Surrogate-model predictions

With ML-r²SCAN+rVV10, we obtain for hexagonal Ta4AlC3(0001) on hexagonal BN(0001) (remark: this method failed a lab check: work of separation) an interface separation energy of 0.51 J/m². With ML-r²SCAN+rVV10, we obtain for tetragonal MoO2(001) on cubic YZn(100) an interface separation energy of 4 J/m².